# Estimates from a network trained on simulations for known or invented materials

Sr9Zn9Co5Ni7Pt3 (Amm2, no. 38) by ML-r²SCAN → resistivity at 300 K 59 μΩ cm
CuAu2Al2 (Pmmn, no. 59) by ML-PBEsol + spin-orbit coupling → resistivity at 300 K 9 μΩ cm
TmRb4P2 (P42/mnm, no. 136) by ML-r²SCAN → resistivity at 300 K 63 μΩ cm
PtTi4Al (Cmc21) by ML-r²SCAN → resistivity at 300 K 99 μΩ cm
Nb8P5 (Pm, no. 6) by ML-r²SCAN → resistivity at 300 K 113 μΩ cm
Ho3Tm2S6 (C2/m, no. 12) by ML-r²SCAN → resistivity at 300 K 25 μΩ cm
Sr3Nb6Sn3O17 (P-1, no. 2) by ML-GGA-PBEsol → resistivity at 300 K 52 μΩ cm
CuTlAs (P4/nmm) by ML-PBEsol + spin-orbit coupling → resistivity at 300 K 36 μΩ cm
pentlandite-type Co8RuS8 by ML-r²SCAN → resistivity at 300 K 30 μΩ cm
VCr6Mn2 (C2/m, no. 12) by ML-GGA-PBEsol → resistivity at 300 K 45 μΩ cm
BaAc9ON8H (P4/m, no. 83) by ML-r²SCAN → resistivity at 300 K 56 μΩ cm
Sc5CuNi2Pt2 (P4/mmm) by ML-r²SCAN → resistivity at 300 K 16 μΩ cm